Estimated by a model fitted to DFT

formula  space group  case  functional  pairing energy (Fermi level at the host's own trapped hole's level, positive means attraction) [eV]
monoclinic HfO2  P21/c  I on O's site next to Sc on Hf's site  ML-HSE06  1.77